Crystal; Space group; Case; Theory; Remark; Result
orthorhombic YZn2P9; Pbam, no. 55; -; ML-r2SCAN; without LO-TO splitting; ω_max(Γ) 481 1/cm
orthorhombic dimagnesium tricarbide; Pnnm, no. 58; sodium interstitial (Na_i); an ML model of the study of a defect (r²SCAN, against HSE06's band edges); further charges may be stable; formation energy of the defect with the Fermi level at mid-gap, under growth conditions that favour it 1.1 eV
SrCuAsSe3; P21/m; at 300 K; ML-r2SCAN; -; isotopically pure κph 0.9 W m⁻¹ K⁻¹
orthorhombic NaZn2InTe4; Pna21, no. 33; -; ML-r²SCAN+rVV10; -; ΔHf -0.6 eV per atom
triclinic Ca2Al3Ga5Fe2; P1, no. 1; -; ML-r2SCAN; -; ΔHf -0.3 eV per atom
rhombohedral HgAuTe2; R-3m, no. 166; -; ML-r²SCAN+rVV10; -; modulus of rigidity 17 GPa
(121) orthorhombic Y3Nb2Sn2Pt9 surface; Imm2, no. 44; -; ML-r2SCAN; -; surface energy per unit area 1.5 J/m2
cubic Sc3GeN; Pm-3m, no. 221; neutral vacancy on the nitrogen sublattice (V_N), N-rich; ML-r2SCAN; -; defect formation enthalpy ΔHf 4.4 eV
rhombohedral K3Pt2O6; R-3, no. 148; -; ML-r2SCAN; -; electrical resistivity at 300 K 118 uOhm cm
Mg2BeTi3S8; Cmcm; (110) surface; ML-r2SCAN; -; electron work function 4.8 eV
amorphous Ca50Si50 oxynitride with 59% N; -; -; ML-r²SCAN+rVV10; a learned potential made the glass; ΔEf -2.1 eV per atom
tetragonal NbLi(ClO3)2; P-421m, no. 113; -; ML-HSE06; -; estimated band gap 4.3 eV
glassy Hf0.87W0.13O2.13; -; -; ML-r2SCAN; a learned potential made the glass; low-frequency dielectric constant 18
triclinic TlNiAsF9; P1, no. 1; at 300 K; ML-r²SCAN+U; -; isotopically pure κph 0.7 W m⁻¹ K⁻¹
interface between Sb (0001) and WC-terminated ζ-Fe2N-structured W2C (110); -; -; ML-r²SCAN+rVV10; this method failed a lab check; work of separation W_sep 1.8 J/m2
hexagonal Ti3Cu4Ge2; P-62m, no. 189; Cu–Ge exchange defect, charge: 0; ML-r2SCAN; -; defect formation energy E_form of a closely spaced antisite pair 1.0 eV
ZrN (100) contact to monolayer antimonene; -; -; ML-r²SCAN+rVV10; -; work of separation without relaxation 1.4 J/m2
glassy As16Ge31Se53; -; -; ML-r²SCAN+D3; a learned potential made the glass; formation energy E_f -0.1 eV per atom
amorphous SiO2/HfO2 with an oxide layer of 75% B and 25% Ho; -; -; ML-r2SCAN; "a learned potential made the glass; this method failed a lab check; the HfO2 is largely crystalline"; shift in threshold voltage -0.21 V
orthorhombic ScPdPt3Rh2W2; Cmcm, no. 63; -; ML-r2SCAN; -; ΔHf -0.5 eV per atom
MgAl2O4 (100) deposited on CsH (100); -; -; ML-r²SCAN+rVV10 with HSE06 band edges; -; VBO (MgAl2O4 − CsH) -3.0 eV
(0001) hexagonal NaRh2TaS6 surface; P63/mcm, no. 193; -; an ML model of the study of adsorption in HSE06+D4 (starting from r²SCAN+rVV10's structures); -; adsorption energy of sulfur from HSE06 with the D4 dispersion correction 1.0 eV
orthorhombic Ni2Pd4Pt3; Cmmm, no. 65; -; ML-r2SCAN; -; estimated band gap 0.0 eV
trigonal Ba5Pt2O9; P321, no. 150; -; ML-r2SCAN; -; electronic dielectric constant 4.6
(02-21) rhombohedral LaNi4P12 surface; R3, no. 146; -; ML-r2SCAN; -; surface energy per unit area 0.8 J/m2
cubic hafnium oxysulfide; P213, no. 198; iridium-for-oxygen substitution (Ir_O); ML-r²SCAN with HSE06 band edges; further charges may be stable; (1+/0) defect level above the top of the valence band 1.5 eV
cubic Dy4Rh7Ge6; Im-3m, no. 229; Ge–Rh exchange defect, charge: 0; ML-r2SCAN; -; defect formation energy E_form of a closely spaced antisite pair 2.2 eV
cubic VIn31P32; P-43m, no. 215; -; ML-r²SCAN+rVV10; -; ΔHf -0.4 eV per atom
monoclinic Ga4Al2O9; C2/m, no. 12; -; ML-r2SCAN; -; ion-clamped dielectric constant (r²SCAN) 3.5
Rh (110) contact to monolayer WSSe (Se side down); -; -; ML-r²SCAN+rVV10 with HSE06 band edges; this method failed a lab check; n-type SBH 1.1 eV
SrPd5Sb2; Immm; -; ML-r2SCAN; -; Drude plasma energy ħΩ_p 3.7 eV
Si (001)–La3In interface; -; -; ML-r²SCAN with HSE06 band edges; this method failed a lab check; n-type SBH 0.1 eV